Ba1 Be2 S6 Zn1(11-1) surface (P1) by ML-r2SCAN+rVV10 => surface energy 0.55 J/m2
Ag1 Rb1 Se4 (P2_12_12_1), Sb_Se by ML-hybrid DFT (HSE06) (remark: further charges may be stable) => transition level above valence band (0/-1) 1.10 eV
Al1 Zr3 (R-3m) by ML-DFT (r2SCAN) => bulk modulus 100 GPa
Na2GaBO4 (I-4), neutral B vacancy, B-rich by ML-DFT (r2SCAN) => formation energy 10.20 eV
β-Al0.5In0.25Ga1.25O3/β-AlGaO3 on β-AlGaO3(010) by an ML model of a dielectric-dependent hybrid with spin–orbit coupling (remark: this method failed a lab check) => electron barrier from the first layer into the second 0.97 eV
Co0.7Zr0.3 glass by ML-DFT (r2SCAN) (remark: a learned potential made the glass) => formation energy -0.07 eV/atom
Sb in Ir at 650 K by ML-DFT (r2SCAN) => free energy of segregation to grain boundaries -1.04 eV
Ba2 Hf1 Te4 (P2_1/m) by ML-hybrid DFT (HSE06) => predicted band gap 2.13 eV
As4 In6 Te12 Zn1 (P6_3) by ML-hybrid DFT (HSE06) => predicted band gap 1.40 eV
Ca2 Pd1 (Pnma), paired Pd-on-Ca and Ca-on-Pd antisites, charge: 0 by ML-DFT (r2SCAN) => energy to exchange two nearby atoms 2.56 eV
Al1 As1 Dy2 Te3(20-1) surface (Cm) by ML-DFT (r2SCAN) => surface energy 0.36 J/m2
Bi8SbAs3O22 (Cm), at 300 K by ML-DFT (r2SCAN) => isotopically pure lattice thermal conductivity 1.13 W/(m K)
GaP(100)–Ca2N interface by ML-DFT (r2SCAN) => interface energy -0.39 J/m²
R-3m RbErS2(10-11) on Fm-3m MgO(100) by ML-r2SCAN+rVV10 (remark: this method failed a lab check) => work of separation 0.26 J/m²
amorphous Si47Sc35Sr18 oxide by ML-r2SCAN+rVV10 (remark: a learned potential made the glass) => formation energy -3.34 eV/atom
β-Ga2O3(001)–RhIn interface by ML-DFT (r2SCAN) => interface energy 1.37 J/m²
Ge1 In1 O3 (P-31m), Cl_O by ML-hybrid DFT (HSE06) (remark: further charges may be stable) => transition level above valence band (+1/0) 2.78 eV
Cd2SSe (P-4m2), B on S's site by ML-r2SCAN+rVV10 with HSE06 band edges (remark: further charges may be stable) => transition level above valence band (0/-1) 1.10 eV
Ga4 In4 P7 Sb1 (P2) by ML-r2SCAN+rVV10 => bulk modulus 75 GPa
Ag2 Ga2 Se1 Te3 (C2), Bi_Ga, in the growth that favours it most by ML-r2SCAN+rVV10 with HSE06 band edges (remark: further charges may be stable) => formation energy with Fermi level in mid gap 1.05 eV
Ca3 Mn1 O9 Ti2 (P-3m1) by ML-r2SCAN+U => bulk modulus 195 GPa
YMoN3 (C2/c) by ML-DFT (r2SCAN) => mean lattice thermal conductivity with one isotope of each element at 300 K by the Boltzmann equation in r2SCAN 6.2 W/(m K)
Bi1 In3 Sn1 (P2_1/m) by ML-r2SCAN+rVV10 => formation energy 0.06 eV/atom
Sr2NiAg3 (Pmm2), Ag migration by the vacancy mechanism, path: the easiest by ML-r2SCAN on a learned potential's paths => migration barrier 0.55 eV